crystal  space group  case  method  remark  result
Mg$_3$Fe$_2$Co$_3$As$_6$O$_{25}$  #14  -  ML-r²SCAN+rVV10  -  enthalpy of formation -1.74 eV atom⁻¹
CdAlPSe  #160  -  ML-HSE06+D3  -  enthalpy of formation -0.66 eV atom⁻¹
monolayer GaTe on As(01-12)  -  -  ML-r²SCAN+rVV10 with HSE06 band edges  this method failed a lab check  Φ$_{Bn}$ 0.82 eV
SiH$_2$Pb$_2$O$_5$  #47  neutral O vacancy (V$_{O}$), O-rich conditions  ML-r2SCAN  -  formation energy E$_f$ 3.79 eV
ordered Mg$_{0.125}$Zn$_{0.875}$O  #156  Te replacing Zn (Te$_{Zn}$)  an ML model of the study of a defect (r²SCAN, against HSE06's band edges)  further charges may be stable  mid-gap defect formation energy in the most favourable chemical-potential limit 2.41 eV
Ta$_2$Se/monolayer SnO contact  -  -  ML-r²SCAN+rVV10 with HSE06 band edges  this method failed a lab check  Φ$_{Bn}$ 1.64 eV
Sc$_4$RhPt$_5$ intermetallic  #12  (201)-oriented surface  ML-RPBE  -  OH adsorption energy (RPBE) -1.30 eV
Ru$_3$Te$_5$ (ruthenium telluride)  #31  (110)-oriented surface  ML-r2SCAN  -  work function 4.82 eV
AcIn(C$_2$O$_4$)(PoO$_4$)·H$_2$O  #12  -  ML-r²SCAN+rVV10  -  hole effective mass 3.15 m_e
K3NaLa4S8  P-3  neutral S vacancy, S-rich  ML-r²SCAN+rVV10  -  formation energy E$_f$ 5.10 eV
Ba$_4$Sr$_3$Ga$_6$PbO$_{18}$  #42  carriers: electrons  ML-HSE06 with spin-orbit coupling where it matters  -  average electron effective mass 0.46 m_e
Ni$_2$ZnN (nickel zinc nitride)  #160  -  ML-r2SCAN  -  estimated energy band gap 0.00 eV
Ge$_{0.90625}$Si$_{0.09375}$/CdS, (110) orientation, at the in-plane lattice constant of GaAs  -  -  ML-HSE06 + spin-orbit coupling  this method failed a lab check  conduction-band edge of the second layer above that of the first layer -0.47 eV
Ti$_3$Ru intermetallic  #71  (012)-oriented surface  ML-r2SCAN  -  work function 3.55 eV
CuMg2W4SnO16  P2/c  -  ML-HSEsol  -  estimated energy band gap 1.67 eV
Ca$_2$ScCrIn$_2$S$_8$  #30  -  ML-r2SCAN  without LO-TO splitting  highest Γ-point phonon frequency 374 cm-1